Mg(0001) on Ta-ended Ta2B(001) (CuAl2 structure)
functional: ML-r2SCAN+rVV10
remark: this method failed a lab check
interface separation energy: 2.62 J m-2

rhombohedral AlSiS (R-3m, #166)
functional: ML-r2SCAN
optical dielectric constant: 6.58

amorphous Si81Lu19 oxide
functional: ML-r2SCAN+rVV10
remark: a learned potential made the glass
energy of formation ΔEf: -3.09 eV per atom

cubic YAl3C3 (P-43m, #215), Al monovacancy (V_Al), at the chemical potential limit most favorable to the defect
functional: ML-r2SCAN with HSE06 band edges
remark: further charges may be stable
E_form (EF at midgap): 4.06 eV

rhombohedral SrZr4(PO4)6 (R-3, #148), O-site F (F_O)
functional: ML-r2SCAN with HSE06 band edges
remark: further charges may be stable
trap level Et − Ev (1+/0): 4.79 eV

Al2SiO4(CO3) (P-1)
functional: ML-r2SCAN
optical dielectric constant: 2.73

tetragonal MnReIr6 (P42_12, #90)
functional: ML-r2SCAN
rigidity modulus: 201 GPa

glassy 64.2TeO2-25.8Nb2O5-10.1SiO2 (mol%)
functional: ML-r2SCAN+rVV10
remark: a learned potential made the glass
energy of formation ΔEf: -2.00 eV per atom

rhombohedral Ti2Nb12Mo3S14 (R3m, #160)
functional: ML-r2SCAN
heat of formation: -1.08 eV per atom

monoclinic MoSbO5 (Pc, #7), Mo-on-Sb antisite defect (Mo_Sb), at the chemical potential limit most favorable to the defect
functional: ML-r2SCAN with HSE06 band edges
remark: further charges may be stable
E_form (EF at midgap): 0.02 eV

rhenium/diamond(100) stack
functional: ML-r2SCAN
specific interface energy γi: 4.23 J m-2

tetragonal U2Mn3Si5 (P4/mnc, #128), (2 1 2) surface
functional: ML-PBEsol
WF: 4.07 eV